# ML estimates for possibly hypothetical materials

ML-r²SCAN gives Ga6CoNiPd2Ru2 [P4/mmm] a bulk modulus −V(∂P/∂V) of 181 GPa. ML-r²SCAN gives alpha-Y2NCl3 a bulk modulus −V(∂P/∂V) of 56 GPa. ML-r²SCAN gives the Sc-Ta-In-Ir compound Sc4Ta6InIr4 [R-3m] a bulk modulus −V(∂P/∂V) of 177 GPa. ML-r²SCAN gives the Ca-Zn-Pd compound Ca2ZnPd9 [P4/mmm] a bulk modulus −V(∂P/∂V) of 125 GPa. ML-r²SCAN gives BaRa3Au4Se6S2 [P2/c] a bulk modulus −V(∂P/∂V) of 39 GPa. ML-r²SCAN gives the Hf-Ag-Pt-Rh compound Hf15Ag3Pt8Rh4 [C2/m] a bulk modulus −V(∂P/∂V) of 168 GPa. ML-r²SCAN predicts that LiCa2Hf4ReSb2O20 [C2/c] has a bulk modulus −V(∂P/∂V) of 134 GPa. ML-r²SCAN gives magnesium zinc germanide (Mg2ZnGe) [P-3] a bulk modulus −V(∂P/∂V) of 56 GPa. ML-r²SCAN predicts that Na2SeO4 [Pnma] has a bulk modulus −V(∂P/∂V) of 39 GPa. ML-r²SCAN gives calcium palladium tin oxide (CaPdSnO5) [C2/c] a bulk modulus −V(∂P/∂V) of 115 GPa. ML-r²SCAN gives Er4RhRu [P4/mmm] a bulk modulus −V(∂P/∂V) of 73 GPa. ML-r²SCAN predicts that La2Ir3RhSn4 [P-4m2] has a bulk modulus −V(∂P/∂V) of 132 GPa. ML-r²SCAN gives CaMgCu [P-62m] a bulk modulus −V(∂P/∂V) of 42 GPa. ML-r²SCAN predicts that HfSbS [Immm] has a bulk modulus −V(∂P/∂V) of 90 GPa. ML-r²SCAN gives NbCo2Zn2 [I4/mmm] a bulk modulus −V(∂P/∂V) of 142 GPa. ML-r²SCAN predicts that the Ti-V-Cu compound Ti5VCu2 [P-4m2] has a bulk modulus −V(∂P/∂V) of 125 GPa.